Surrogate-model predictions for real and hypothetical materials:

formula & functional & remark & result \\
\hline
Sr$_{x}$Pb$_{1-x}$HfO$_{3}$ (x = 0.5)/BaZrO$_{3}$ heterostructure (substrate: KNbO$_{3}$(001)) & an ML model of a dielectric-dependent hybrid with spin–orbit coupling & this method failed a lab check & VBO (Sr$_{0.5}$Pb$_{0.5}$HfO$_{3}$ − BaZrO$_{3}$) 1.12 eV \\
β-Al$_{x}$In$_{1-x}$GaO$_{3}$ (x = 0.5)/β-Al$_{0.5}$In$_{0.25}$Ga$_{1.25}$O$_{3}$ heterostructure (substrate: β-Al$_{0.25}$La$_{1.75}$O$_{3}$(010)) & an ML model of a dielectric-dependent hybrid with spin–orbit coupling & this method failed a lab check & VBO (β-Al$_{0.5}$In$_{0.5}$GaO$_{3}$ − β-Al$_{0.5}$In$_{0.25}$Ga$_{1.25}$O$_{3}$) 0.08 eV \\
Na$_{x}$Ag$_{1-x}$NbO$_{3}$ (x = 0.5)/BiScO$_{3}$ heterostructure (substrate: K$_{0.5}$Ag$_{0.5}$NbO$_{3}$(001)) & an ML model of a dielectric-dependent hybrid with spin–orbit coupling & this method failed a lab check & VBO (Na$_{0.5}$Ag$_{0.5}$NbO$_{3}$ − BiScO$_{3}$) -0.27 eV \\
Sr$_{x}$Ca$_{1-x}$SnO$_{3}$ (x = 0.5)/Sr$_{0.5}$Pb$_{0.5}$Zr$_{0.25}$Sn$_{0.75}$O$_{3}$ heterostructure (substrate: SrTiO$_{3}$(001)) & an ML model of a dielectric-dependent hybrid with spin–orbit coupling & this method failed a lab check & VBO (Sr$_{0.5}$Ca$_{0.5}$SnO$_{3}$ − Sr$_{0.5}$Pb$_{0.5}$Zr$_{0.25}$Sn$_{0.75}$O$_{3}$) -1.35 eV \\
KNbO3/SrHf0.5Sn0.5O3 on LaScO3(001) & an ML model of a dielectric-dependent hybrid with spin–orbit coupling & this method failed a lab check & VBO (KNbO$_{3}$ − SrHf$_{0.5}$Sn$_{0.5}$O$_{3}$) 0.82 eV \\
K$_{x}$Ag$_{1-x}$SbO$_{3}$ (x = 0.5)/LaAl$_{x}$Sc$_{1-x}$O$_{3}$ (x = 0.5) heterostructure (substrate: SrTiO$_{3}$(001)) & an ML model of a dielectric-dependent hybrid with spin–orbit coupling & this method failed a lab check & VBO (K$_{0.5}$Ag$_{0.5}$SbO$_{3}$ − LaAl$_{0.5}$Sc$_{0.5}$O$_{3}$) 0.50 eV \\
CaSnO$_{3}$/LaAl$_{x}$Sc$_{1-x}$O$_{3}$ (x = 0.25) heterostructure (substrate: SrTiO$_{3}$(001)) & an ML model of a dielectric-dependent hybrid with spin–orbit coupling & this method failed a lab check & VBO (CaSnO$_{3}$ − LaAl$_{0.25}$Sc$_{0.75}$O$_{3}$) -0.90 eV \\
SrSn0.75Ge0.25O3/K0.5Na0.5NbO3 on K0.5Ag0.5Ta0.75Sb0.25O3(001) & an ML model of a dielectric-dependent hybrid with spin–orbit coupling & this method failed a lab check & VBO (SrSn$_{0.75}$Ge$_{0.25}$O$_{3}$ − K$_{0.5}$Na$_{0.5}$NbO$_{3}$) -0.47 eV \\
La0.5Bi0.5Lu0.5Y0.5O3/BaZr0.25Ti0.75O3 on Ba0.5Ca0.5Zr0.25Hf0.75O3(001) & an ML model of a dielectric-dependent hybrid with spin–orbit coupling & this method failed a lab check & VBO (La$_{0.5}$Bi$_{0.5}$Lu$_{0.5}$Y$_{0.5}$O$_{3}$ − BaZr$_{0.25}$Ti$_{0.75}$O$_{3}$) 0.79 eV \\
β-(Al$_{x}$In$_{1-x}$)$_{2}$O$_{3}$ (x = 0.75)/β-(Al$_{x}$Ga$_{1-x}$)$_{2}$O$_{3}$ (x = 0.625) heterostructure (substrate: β-Al$_{1.5}$In$_{0.5}$O$_{3}$(010)) & an ML model of a dielectric-dependent hybrid with spin–orbit coupling & this method failed a lab check & VBO (β-Al$_{1.5}$In$_{0.5}$O$_{3}$ − β-Al$_{1.25}$Ga$_{0.75}$O$_{3}$) -0.19 eV \\
LaLuO$_{3}$/BaZr$_{x}$Sn$_{1-x}$O$_{3}$ (x = 0.75) heterostructure (substrate: SrZr$_{0.5}$Hf$_{0.5}$O$_{3}$(001)) & an ML model of a dielectric-dependent hybrid with spin–orbit coupling & this method failed a lab check & VBO (LaLuO$_{3}$ − BaZr$_{0.75}$Sn$_{0.25}$O$_{3}$) 0.81 eV \\
CaTiO$_{3}$/La$_{x}$Bi$_{1-x}$ScO$_{3}$ (x = 0.5) heterostructure (substrate: NaTaO$_{3}$(001)) & an ML model of a dielectric-dependent hybrid with spin–orbit coupling & this method failed a lab check & VBO (CaTiO$_{3}$ − La$_{0.5}$Bi$_{0.5}$ScO$_{3}$) -0.95 eV \\
PbHfO3/KTa0.75Sb0.25O3 on NdGaO3(001) & an ML model of a dielectric-dependent hybrid with spin–orbit coupling & this method failed a lab check & VBO (PbHfO$_{3}$ − KTa$_{0.75}$Sb$_{0.25}$O$_{3}$) 1.44 eV \\
Ba$_{0.5}$Pb$_{0.5}$Zr$_{0.5}$Sn$_{0.5}$O$_{3}$/SrHfO$_{3}$ heterostructure (substrate: LaAl$_{0.75}$Lu$_{0.25}$O$_{3}$(001)) & an ML model of a dielectric-dependent hybrid with spin–orbit coupling & this method failed a lab check & VBO (Ba$_{0.5}$Pb$_{0.5}$Zr$_{0.5}$Sn$_{0.5}$O$_{3}$ − SrHfO$_{3}$) 0.77 eV \\
KTaO3/SrSn0.5Ti0.5O3 on BaZr0.75Ti0.25O3(001) & an ML model of a dielectric-dependent hybrid with spin–orbit coupling & this method failed a lab check & VBO (KTaO$_{3}$ − SrSn$_{0.5}$Ti$_{0.5}$O$_{3}$) 0.25 eV \\
β-Al$_{x}$In$_{1-x}$GaO$_{3}$ (x = 0.5)/β-Al$_{0.5}$In$_{0.25}$Ga$_{1.25}$O$_{3}$ heterostructure (substrate: β-Al$_{0.25}$Ga$_{1.75}$O$_{3}$(010)) & an ML model of a dielectric-dependent hybrid with spin–orbit coupling & this method failed a lab check & VBO (β-Al$_{0.5}$In$_{0.5}$GaO$_{3}$ − β-Al$_{0.5}$In$_{0.25}$Ga$_{1.25}$O$_{3}$) 0.13 eV \\
Sr$_{x}$Pb$_{1-x}$TiO$_{3}$ (x = 0.5)/Ba$_{0.5}$Sr$_{0.5}$Zr$_{0.75}$Sn$_{0.25}$O$_{3}$ heterostructure (substrate: AgNbO$_{3}$(001)) & an ML model of a dielectric-dependent hybrid with spin–orbit coupling & this method failed a lab check & VBO (Sr$_{0.5}$Pb$_{0.5}$TiO$_{3}$ − Ba$_{0.5}$Sr$_{0.5}$Zr$_{0.75}$Sn$_{0.25}$O$_{3}$) 1.52 eV \\
BaSn$_{x}$Ge$_{1-x}$O$_{3}$ (x = 0.75)/SrZrO$_{3}$ heterostructure (substrate: BaTiO$_{3}$(001)) & an ML model of a dielectric-dependent hybrid with spin–orbit coupling & this method failed a lab check & VBO (BaSn$_{0.75}$Ge$_{0.25}$O$_{3}$ − SrZrO$_{3}$) 0.06 eV \\
β-Al0.5In0.25Ga1.25O3/β-Y2O3 on β-Al0.75Ga1.25O3(010) & an ML model of a dielectric-dependent hybrid with spin–orbit coupling & this method failed a lab check & VBO (β-Al$_{0.5}$In$_{0.25}$Ga$_{1.25}$O$_{3}$ − β-Y$_{2}$O$_{3}$) 0.08 eV \\
K$_{x}$Na$_{1-x}$NbO$_{3}$ (x = 0.5)/SrSnO$_{3}$ heterostructure (substrate: KTaO$_{3}$(001)) & an ML model of a dielectric-dependent hybrid with spin–orbit coupling & this method failed a lab check & VBO (K$_{0.5}$Na$_{0.5}$NbO$_{3}$ − SrSnO$_{3}$) 0.73 eV \\
Ba$_{x}$Sr$_{1-x}$ZrO$_{3}$ (x = 0.5)/SrHf$_{x}$Sn$_{1-x}$O$_{3}$ (x = 0.75) heterostructure (substrate: PrScO$_{3}$(001)) & an ML model of a dielectric-dependent hybrid with spin–orbit coupling & this method failed a lab check & VBO (Ba$_{0.5}$Sr$_{0.5}$ZrO$_{3}$ − SrHf$_{0.75}$Sn$_{0.25}$O$_{3}$) 0.14 eV \\
β-In0.25Ga1.75O3/β-Al0.75In0.5Ga0.75O3 on β-Al0.5Ga1.5O3(−201) & an ML model of a dielectric-dependent hybrid with spin–orbit coupling & this method failed a lab check & VBO (β-In$_{0.25}$Ga$_{1.75}$O$_{3}$ − β-Al$_{0.75}$In$_{0.5}$Ga$_{0.75}$O$_{3}$) -0.16 eV \\
PbZr$_{x}$Hf$_{1-x}$O$_{3}$ (x = 0.5)/PbSnO$_{3}$ heterostructure (substrate: PbZr$_{0.5}$Hf$_{0.5}$O$_{3}$(001)) & an ML model of a dielectric-dependent hybrid with spin–orbit coupling & this method failed a lab check & VBO (PbZr$_{0.5}$Hf$_{0.5}$O$_{3}$ − PbSnO$_{3}$) 0.29 eV \\
β-Al$_{2}$O$_{3}$/β-(Al$_{x}$Ga$_{1-x}$)$_{2}$O$_{3}$ (x = 0.25) heterostructure (substrate: β-Ga$_{2}$O$_{3}$(010)) & an ML model of a dielectric-dependent hybrid with spin–orbit coupling & this method failed a lab check & VBO (β-Al$_{2}$O$_{3}$ − β-Al$_{0.5}$Ga$_{1.5}$O$_{3}$) -0.19 eV \\
β-AlGaO3/β-Al0.75In0.5Ga0.75O3 on β-In0.25Ga1.75O3(−201) & an ML model of a dielectric-dependent hybrid with spin–orbit coupling & this method failed a lab check & VBO (β-AlGaO$_{3}$ − β-Al$_{0.75}$In$_{0.5}$Ga$_{0.75}$O$_{3}$) -0.35 eV \\
BiInO$_{3}$/La$_{x}$Bi$_{1-x}$ScO$_{3}$ (x = 0.5) heterostructure (substrate: PbHfO$_{3}$(001)) & an ML model of a dielectric-dependent hybrid with spin–orbit coupling & this method failed a lab check & VBO (BiInO$_{3}$ − La$_{0.5}$Bi$_{0.5}$ScO$_{3}$) 0.18 eV \\
SrHfO$_{3}$/PbZr$_{x}$Ti$_{1-x}$O$_{3}$ (x = 0.75) heterostructure (substrate: LaInO$_{3}$(001)) & an ML model of a dielectric-dependent hybrid with spin–orbit coupling & this method failed a lab check & VBO (SrHfO$_{3}$ − PbZr$_{0.75}$Ti$_{0.25}$O$_{3}$) -1.29 eV \\
BiLuO$_{3}$/LaYO$_{3}$ heterostructure (substrate: BaSn$_{0.5}$Ti$_{0.5}$O$_{3}$(001)) & an ML model of a dielectric-dependent hybrid with spin–orbit coupling & this method failed a lab check & VBO (BiLuO$_{3}$ − LaYO$_{3}$) 0.87 eV \\
PbGeO$_{3}$/NaSbO$_{3}$ heterostructure (substrate: BaGeO$_{3}$(001)) & an ML model of a dielectric-dependent hybrid with spin–orbit coupling & this method failed a lab check & VBO (PbGeO$_{3}$ − NaSbO$_{3}$) 1.63 eV \\
KTaO$_{3}$/LaSc$_{x}$Y$_{1-x}$O$_{3}$ (x = 0.75) heterostructure (substrate: SrTiO$_{3}$(001)) & an ML model of a dielectric-dependent hybrid with spin–orbit coupling & this method failed a lab check & VBO (KTaO$_{3}$ − LaSc$_{0.75}$Y$_{0.25}$O$_{3}$) -0.28 eV \\
Ba$_{0.5}$Ca$_{0.5}$Hf$_{0.25}$Sn$_{0.75}$O$_{3}$/YScO$_{3}$ heterostructure (substrate: K$_{0.5}$Ag$_{0.5}$TaO$_{3}$(001)) & an ML model of a dielectric-dependent hybrid with spin–orbit coupling & this method failed a lab check & VBO (Ba$_{0.5}$Ca$_{0.5}$Hf$_{0.25}$Sn$_{0.75}$O$_{3}$ − YScO$_{3}$) -0.88 eV \\
NaSbO$_{3}$/K$_{x}$Ag$_{1-x}$NbO$_{3}$ (x = 0.5) heterostructure (substrate: SrTi$_{0.75}$Ge$_{0.25}$O$_{3}$(001)) & an ML model of a dielectric-dependent hybrid with spin–orbit coupling & this method failed a lab check & VBO (NaSbO$_{3}$ − K$_{0.5}$Ag$_{0.5}$NbO$_{3}$) -1.31 eV \\